Machine-learning estimates, not calculations

Task: estimate the surrogate HSE06 hybrid DFT result for Al on Hf's site next to Si on O's site in monoclinic HfO2 (P21/c).
Answer: binding energy (positive if they attract) (Al_Hf(-1) + Si_O(+2) → Al_Hf–Si_O(+1)) 2.7 eV